# Surrogate-model predictions for materials that may not exist (not simulated directly)

Compound & Space group & System & Theory & Remark & Result \\
\hline
CaAu$_5$ on a BAs(001) substrate & - & - & ML-r2SCAN with HSE06 band edges & this method failed a lab check & Schottky barrier height for electrons 1.2 eV \\
Ba1 In6 Zn4 & P-6m2 & Ba vacancy migration, path: the easiest & ML-r2SCAN on a learned potential's paths & - & migration barrier E$_m$ 2.5 eV \\
film of Ru$_3$Sc on a-ZrO$_2$ & - & - & ML-r2SCAN meta-GGA & a learned potential made the glass; this method failed a lab check & effective work function 4.0 eV \\
K2Ge(SeO4)2 & Ama2 & - & ML-HSE06 hybrid DFT & - & predicted band-gap energy 5.1 eV \\
trigonal SrMg$_2$Sb$_2$(0001)/orthorhombic BaCu$_2$S$_2$(001) interface & - & - & ML-r2SCAN+rVV10 with HSE06 band edges & - & VBM of the film relative to the substrate 0.3 eV \\
ruthenium tetraphosphide & P-1 & substitutional S impurity at the P site (S$_\text{P}$) & ML-r2SCAN with HSE06 band edges & further charges may be stable & donor level (0/+) above E$_v$ 1.8 eV \\
Hf1 O7 Si2 Sr1 & P2$_1$/c & - & ML-r2SCAN meta-GGA & - & formation energy per atom -3.4 eV per atom \\
Zn on a GaN(10-10) substrate & - & - & ML-r2SCAN with HSE06 band edges & this method failed a lab check & Schottky barrier height for electrons 1.1 eV \\
Fm-3m Ag(111) on F-43m ScPtSb(110), fit 2 & - & - & ML-r2SCAN+rVV10 & this method failed a lab check & work of separation W$_{sep}$ 1.8 J m-2 \\
dimolybdenum nitride(010) surface & Pnnm & - & ML-r2SCAN meta-GGA & - & electron work function 4.1 eV \\
Er1 Pd4 Sm3 & Pmn2$_1$ & Er–Sm antisite pair, charge: 0 & ML-r2SCAN meta-GGA & - & energy cost of swapping two nearby atoms 0.0 eV \\
Pt5 Sb3 & Pbam & - & ML-r2SCAN meta-GGA & - & bulk modulus B 143 GPa \\
LaSc$_{0.25}$In$_{0.75}$O$_3$/La$_{0.5}$Bi$_{0.5}$LuO$_3$ (substrate: CaZrO$_3$(001)) & - & - & an ML model of a dielectric-dependent hybrid+SOC & this method failed a lab check & VBM of the first layer relative to the second layer -0.8 eV \\
amorphous Si38B16Co26H20 at 2.093 g/cm³ & - & - & ML-r2SCAN+rVV10 & a learned potential made the glass & formation energy E$_f$ 0.1 eV per atom \\
Pa1 S3(10-2) surface & P-1 & from the bulk band edges & ML-r2SCAN+rVV10 & - & IP 5.5 eV \\
Hf3 O10 Sc2 Sr1 & P2$_1$/m & Sr vacancy (V$_\text{Sr}$) & ML-HSE06 hybrid DFT & further charges may be stable & donor level (0/+) above E$_v$ 0.9 eV \\
F13 O2 V3 & P-1 & temperature: 300 K & ML-r2SCAN+U & - & lattice thermal conductivity κ$_{pure}$ of isotopically pure material 1.0 W m-1 K-1 \\
β-In$_{0.25}$Ga$_{1.75}$O$_3$/β-AlIn$_{0.5}$Ga$_{0.5}$O$_3$ (substrate: β-AlIn$_{0.5}$Ga$_{0.5}$O$_3$(001)) & - & - & an ML model of a dielectric-dependent hybrid+SOC & this method failed a lab check & VBM of the first layer relative to the second layer 0.0 eV \\
TaS2 on GaN(10-10) & - & - & ML-r2SCAN with HSE06 band edges & this method failed a lab check & Schottky barrier height for electrons 1.0 eV \\
In2 Mn2 Na2 O7 Ti1 & P6$_3$mc & - & ML-r2SCAN+U & - & bulk modulus B 92 GPa \\
film of largely disordered LuV on a-Al$_2$O$_3$, with 4.5 interfacial O atoms per nm² & - & - & ML-r2SCAN meta-GGA & a learned potential made the glass; this method failed a lab check & effective work function 3.2 eV \\
β-Al$_{0.25}$In$_{0.5}$Ga$_{1.25}$O$_3$/β-Al$_{0.75}$Ga$_{1.25}$O$_3$ (substrate: β-Al$_{0.5}$Ga$_{1.5}$O$_3$(−201)) & - & - & an ML model of a dielectric-dependent hybrid+SOC & this method failed a lab check & VBM of the first layer relative to the second layer 0.5 eV \\
film of MgV on a-Al$_2$O$_3$ & - & - & ML-r2SCAN meta-GGA & a learned potential made the glass; this method failed a lab check & effective work function 3.4 eV \\
Sn on a ZnO(0001) substrate & - & - & ML-r2SCAN with HSE06 band edges & this method failed a lab check & Schottky barrier height for electrons -0.2 eV \\